Properties predicted by machine learning for possibly hypothetical materials (not calculations):

Calculations on In4TiSe2S6 (R3m) with ML-r²SCAN+rVV10 yield an estimated E$_{g}$ of 0.86 eV. Calculations on the (100) surface of HoAu3(NO2)4(NO3)16 (P-1) with ML-r²SCAN+rVV10 yield a surface energy of 0.23 J m⁻². Calculations on the $\mathrm{V_{Sn}}^{×}$ defect in Ag1 Al1 Sn2 (P4/mmm) (Sn-rich) with ML-r²SCAN yield an E$_{f}$ of -0.04 eV. Calculations on Tb2O3 (P-3m1) with ML-r²SCANh (remark: without LO-TO splitting) yield a highest optical phonon frequency at Γ of 497 1/cm.